Machine-learning estimates, not calculations

| Compound | Theory | Remark | Work of separation [J m⁻²] |
|---|---|---|---|
| Pnma TiSi(001)/Im-3m Nb(100) stack | surrogate r2SCAN+rVV10 | - | 3.9 |
| I4/mmm Sr4As2O(001) on R-3m BaTiF6(11-20) | surrogate r2SCAN+rVV10 | - | 0.5 |
| Ama2 Sr2GeSe4(010) on F-43m ScNiSb(110) | surrogate r2SCAN+rVV10 | - | 1.6 |
| Cmcm TaB(111)/R-3m AgScO<sub>2</sub>(01-12) stack | surrogate r2SCAN+rVV10 | this method failed a lab check: work of separation | 2 |
| Fm-3m HoAs(100)/R-3m B<sub>13</sub>C<sub>2</sub>(0001) stack | surrogate r2SCAN+rVV10 | - | 2.2 |
| I4/mmm Pt<sub>2</sub>Si(112)/R-3m PdCoO<sub>2</sub>(01-12) stack | surrogate r2SCAN+rVV10 | - | 1.9 |
| I4<sub>1</sub>/amd Sn(110)/Pmc2<sub>1</sub> AlGaN<sub>2</sub>(110) [wurtzite (10-10)] stack | surrogate r2SCAN+rVV10 | this method failed a lab check: work of separation | 1.3 |
| Fm-3m Th(111)/Fm-3m Pt(111) stack | surrogate r2SCAN+rVV10 | - | 5.3 |
| Im-3m Nb(100)/Fm-3m SrTe(100) stack | surrogate r2SCAN+rVV10 | this method failed a lab check: work of separation | 1.3 |
| Fm-3m YH<sub>2</sub>(111)/Fm-3m NbC(100) stack | surrogate r2SCAN+rVV10 | - | 2.1 |
| Cmcm CaAg(111)/Fm-3m DyH<sub>2</sub>(110) stack | surrogate r2SCAN+rVV10 | - | 1.2 |
| P-31m Ta<sub>2</sub>N(10-10)/R-3c InBO<sub>3</sub>(10-11) stack | surrogate r2SCAN+rVV10 | this method failed a lab check: work of separation | 2.8 |
| Fm-3m La(111) on Fm-3m Th(111) | surrogate r2SCAN+rVV10 | - | 1.9 |
| Fd-3m Ge(110)/I-42d ZnSiAs<sub>2</sub>(110) stack | surrogate r2SCAN+rVV10 | - | 2.1 |
| Pnma Ca<sub>3</sub>SiO(100)/Pnma Ca<sub>3</sub>AsN(100) stack | surrogate r2SCAN+rVV10 | - | 2.1 |
| Pm-3m PrCd(100)/Pnma La<sub>2</sub>TiO<sub>5</sub>(100) stack | surrogate r2SCAN+rVV10 | this method failed a lab check: work of separation | 1.8 |
| P6<sub>3</sub>/mmc Zr<sub>2</sub>InN(0001)/I4/mcm Mo<sub>5</sub>Ge<sub>3</sub>(101) stack | surrogate r2SCAN+rVV10 | - | 4.1 |
| P6<sub>3</sub>/mmc Cd(10-11)/Fm-3m CsH(100) stack | surrogate r2SCAN+rVV10 | this method failed a lab check: work of separation | 0.7 |
| R-3m Bi(0001)/Pnma NiGe(101) stack | surrogate r2SCAN+rVV10 | - | 1.1 |
| I4/m Ti<sub>5</sub>Se<sub>4</sub>(100)/Fm-3m PbSe(110) stack | surrogate r2SCAN+rVV10 | this method failed a lab check: work of separation | 0.4 |
| Cmcm CaSO<sub>4</sub>(010)/I4/mmm Na<sub>4</sub>OI<sub>2</sub>(001) stack | surrogate r2SCAN+rVV10 | - | 0.2 |
| I4/mmm WSi<sub>2</sub>(110)/I4/mcm Ni<sub>2</sub>B(101) stack | surrogate r2SCAN+rVV10 | - | 4.2 |
| film of Bi(0001) on TaSi<sub>2</sub>(0001) | surrogate r2SCAN+rVV10 | this method has passed no lab check, and failed one on pairs that react | 1.2 |
| P6/mmm SrPd<sub>5</sub>(0001)/Fm-3m Rb<sub>2</sub>S(111) stack | surrogate r2SCAN+rVV10 | this method failed a lab check: work of separation | 1.4 |
| P6<sub>3</sub>mc MoN(11-20)/P2<sub>1</sub>/m ZrTe<sub>3</sub>(001) stack | surrogate r2SCAN+rVV10 | - | 1.4 |
| C2/m NbTe2(10-1) on Im-3m Fe(110) | surrogate r2SCAN+rVV10 | - | 1.8 |
| Fm-3m LaSe(100)/Fm-3m Pd(100) stack | surrogate r2SCAN+rVV10 | - | 3 |
| P63/mmc Ta3AlC2(0001) on P6/mmm HfB2(10-11) | surrogate r2SCAN+rVV10 | - | 4.7 |
| film of Al(111) on Ta<sub>2</sub>Si(112) | surrogate r2SCAN+rVV10 | this method has passed no lab check, and failed one on pairs that react | 3 |
| I-42d CuBS<sub>2</sub>(101)/Pnna GeAsSe(001) stack | surrogate r2SCAN+rVV10 | - | 0.5 |
| I-43d Cu<sub>15</sub>Si<sub>4</sub>(110)/Pm-3m MgAu(110) stack | surrogate r2SCAN+rVV10 | - | 2.5 |
| film of Ba(110) on W<sub>2</sub>B(101) | surrogate r2SCAN+rVV10 | this method has passed no lab check, and failed one on pairs that react | 2.2 |